solid solution of hydrogen in molybdenum at a temperature of 500 K | ML-r2SCAN | Gibbs free energy of grain boundary segregation -0.89 eV
solid solution of zirconium in aluminum at a temperature of 750 K | ML-r2SCAN | Gibbs free energy of grain boundary segregation -0.43 eV
solid solution of cadmium in copper at a temperature of 450 K | ML-r2SCAN | Gibbs free energy of grain boundary segregation -0.52 eV
solid solution of zinc in aluminum at a temperature of 650 K | ML-r2SCAN | Gibbs free energy of grain boundary segregation -0.16 eV
solid solution of barium in platinum at a temperature of 750 K | ML-r2SCAN | Gibbs free energy of grain boundary segregation -1.93 eV
solid solution of sodium in palladium at a temperature of 850 K | ML-r2SCAN | Gibbs free energy of grain boundary segregation -0.21 eV
solid solution of sulfur in gold at a temperature of 450 K | ML-r2SCAN | Gibbs free energy of grain boundary segregation -0.71 eV
solid solution of rhodium in aluminum at a temperature of 500 K | ML-r2SCAN | Gibbs free energy of grain boundary segregation -0.51 eV